A fitted model's guesses for materials that may not exist (not calculations):

With an ML model of a learned potential, we obtain for a-Si16Sb7S77 a density of 2.14 g/cm³.
Calculations on amorphous Sb58Ge6S36 with an ML model of a learned potential yield a density of 4.94 g/cm³.
Calculations on amorphous Si59Ta28Sc13 oxynitride with 22% N with an ML model of a learned potential yield a density of 4.20 g/cm³.
Calculations on a-(Al2O3)0.496(SiO2)0.374(La2O3)0.13 with an ML model of a learned potential yield a density of 3.43 g/cm³.